- tetragonal SrMg₄In₁₅ (#123): ML-r2SCAN E_f -0.1 eV per atom
- triclinic Sr₁₀Mn₅WMo₄O₃₀ (#2): ML-r2SCAN+U E_f -2.7 eV per atom